Surrogate-model predictions

1. HfZrO4 [Pc], nearest-neighbor pair of a tantalum atom occupying a hafnium site and lutetium replacing a hafnium atom, an ordered alloy: ML-HSE06 binding energy with the Fermi level at the conduction band's bottom -0.41 eV
2. 4H-SiC, Te_Si-H_i complex: ML-HSE06 complex binding energy with E_F at the conduction band's bottom 0.52 eV
3. germanium, nearest-neighbor pair of an In_Ge substitution and an Al atom occupying a Ge site: ML-estimated HSE06 binding energy with the Fermi level at the conduction band's bottom -0.64 eV
4. 2H-WSe2, Cl on the Se sublattice adjacent to the Al_W substitutional defect: ML-estimated HSE06 binding energy for E_F pinned at the valence band's top 0.93 eV
5. monoclinic ZrO2 [P21/c], first-neighbour pair formed by N occupying one O site and one W atom in place of a host Zr atom: ML-HSE06 energy released by the reaction N_O(+5) + W_Zr(+2) → N_O–W_Zr(+7) -1.51 eV
6. diamond cubic elemental silicon, complex formed by Na on a lattice site and vanadium at an interstitial site: estimated HSE06 pair binding energy for Fermi level at the valence band maximum (positive = bound) 1.19 eV
7. HfO2 [Pca21], single N atom replacing O directly beside a vacant O site: ML-predicted HSE06 stabilization energy of the pair in N_O(+3) + v_O(+2) → N_O–v_O(+5) -0.38 eV
8. β-Ga2O3, Y atom occupying a Ga site beside C substituting for O: estimated HSE06 complex binding energy, C_O(+1) + Y_Ga(0) → C_O–Y_Ga(+1) 0.14 eV
9. α-Al2O3, nearest-neighbour configuration of the Hf-on-Al substitution and Y at a site normally held by Al: ML-estimated HSE06 complex binding energy, Hf_Al(-2) + Y_Al(0) → Hf_Al–Y_Al(-2) 0.9 eV
10. HfSiO4 [I41/amd], Lu occupying one Hf site immediately neighbouring Ge substituting for Si: ML-estimated HSE06 fixed-charge binding energy for Ge_Si(+1) + Lu_Hf(0) → Ge_Si–Lu_Hf(+1) 0.13 eV
11. diamond, nearest-neighbour configuration of an extra Ni atom between lattice sites and interstitial C: ML-estimated HSE06 complex binding energy with E_F at the valence band's top 1.46 eV
12. wurtzite GaN [P63mc], nearest-neighbour configuration of Lu at a site normally held by Ga and Sc at a site normally held by Ga: estimated HSE06 neutral complex dissociation energy -0.01 eV
13. α-quartz GeO2 [P3121], nearest-neighbor pair of an extra, interstitial cobalt atom and niobium replacing a germanium atom: ML-HSE06 Fermi-level-dependent binding energy at the conduction band's bottom 0.74 eV
14. MgO [Fm-3m], nearest-neighbor pair of a vacancy on the O site and a Sn atom occupying a Mg site: surrogate HSE06 binding energy (positive if they attract) (Sn_Mg(-1) + v_O(0) → Sn_Mg–v_O(-1)) 1.9 eV
15. cubic Y2O3, single Si atom replacing Y and P on the Y sublattice on neighbouring sites: ML-estimated HSE06 defect-pair binding energy for P_Y(+2) + Si_Y(+1) → P_Y–Si_Y(+3) 0.83 eV
16. hexagonal La2O3, first-neighbour pair formed by Hf on the La sublattice and an extra Cu atom between lattice sites: surrogate HSE06 binding energy (positive if they attract) (between neutral defects) 1.3 eV
17. cassiterite (SnO2), first-neighbour pair formed by Zr at a site normally held by Sn and the F_i defect: ML-HSE06 reaction energy gain for Zr_Sn(0) + F_i(+1) → Zr_Sn–F_i(+1) 0.62 eV
18. wurtzite AlN [P63mc], La on Al's site next to a vacancy of N: ML-predicted HSE06 pair binding energy for a Fermi level at the conduction band's bottom 2.22 eV
19. tetragonal strontium titanate, vanadium interstitial neighboring Te at the O position: surrogate hybrid DFT (HSE06) binding energy (positive if they attract) (Te_O(0) + vanadium_i(0) → Te_O–vanadium_i(0)) 0.21 eV
20. fluorite CeO2, interstitial Ce next to interstitial Li: ML-HSE06 energy released by the reaction Ce_i(+2) + Li_i(+1) → Ce_i–Li_i(+3) 0 eV
21. tungstenite (WS2) [P63/mmc], magnesium in place of one tungsten atom paired with interstitial iron: ML-predicted HSE06 binding energy (positive if they attract) (Fermi level at the conduction band's bottom) 1.69 eV
22. bulk 2H-MoS2, complex of a Nb atom occupying a Mo site and a Cu interstitial: ML-estimated HSE06 binding energy for all-neutral constituents 1.69 eV
23. zinc-blende GaP, Sc_Ga-Zr_Ga pair: surrogate HSE06 binding energy for all-neutral constituents 0.13 eV
24. InGaZnO4 [P2/m], Hf_In-La_Ga complex, an ordered alloy: ML-HSE06 binding energy (positive if they attract) (between neutral defects) 0.18 eV